{"formula": "rhombohedral GeSc2Te", "sg": "No. 166", "xc": "ML-r2SCAN+rVV10", "estimated VBM–CBM gap [eV]": 0.0}
{"formula": "BaPd2O3", "sg": "I41/amd", "case": "Pd vacancy, in the growth that favours it most", "xc": "ML-r2SCAN with HSE06 band edges", "remark": "further charges may be stable", "defect formation energy at mid-gap [eV]": 1.0}
{"formula": "monoclinic AlCa2Cu", "sg": "No. 11", "xc": "ML-r²SCAN", "free-carrier plasma frequency [eV]": 3.6}
{"formula": "Ca2Pd5P2", "sg": "P4/mmm", "xc": "ML-r²SCAN", "free-carrier plasma frequency [eV]": 3.4}
{"formula": "P-3m1 Tm2O2S(0001) on Fm-3m NdN(100)", "xc": "ML-r2SCAN+rVV10 with HSE06 band edges", "remark": "4f levels left out", "valence band offset E_v(Tm2O2S) − E_v(NdN) [eV]": -1.6}
{"formula": "rhombohedral Al3LiNaO6Rh", "sg": "No. 160", "xc": "ML-GGA-PBEsol", "G [GPa]": 101}
{"formula": "GaN/In0.3125Al0.625Ga0.0625N, coherently strained to (0001)-oriented GaN", "xc": "ML-HSE06 with spin–orbit coupling", "remark": "this method failed a lab check", "valence band offset E_v(GaN) − E_v(In0.3125Al0.625Ga0.0625N) [eV]": 0.0}
{"formula": "La4In2O9", "sg": "P21/c", "xc": "ML-r²SCAN", "remark": "without LO-TO splitting", "highest Γ-point phonon frequency [cm⁻¹]": 665}
{"formula": "Ba2Bi2O5", "sg": "P21/c", "case": "Ni on Bi's site", "xc": "ML-HSE", "remark": "further charges may be stable", "(0/-1) acceptor level above the valence band [eV]": 1.0}
{"formula": "tetragonal Al2BaPdSi(103)", "sg": "No. 107", "xc": "ML-RPBE", "energy of hydrogen adsorption with the revised Perdew–Burke–Ernzerhof (RPBE) functional [eV]": -0.4}
{"formula": "cubic cadmium(II) selenide", "sg": "No. 216", "case": "lithium interstitial", "xc": "an ML model of the study of a defect (r2SCAN, against HSE06's band edges)", "remark": "further charges may be stable", "defect formation energy (DFE) with E_F at the center of the band gap, under defect-favoring growth conditions [eV]": -0.4}
{"formula": "orthorhombic Co2GeHgS4(120)", "sg": "No. 31", "case": "from the bulk band edges", "xc": "ML-HSE", "ionization energy [eV]": 6.1}